* Fe-Sc-W-Cu metallic glass (22 at.% Sc, 13 at.% W and 6 at.% Cu, balance Fe): ML-DFT-r2SCAN (remark: a learned potential made the glass) density 7.9 g/cm³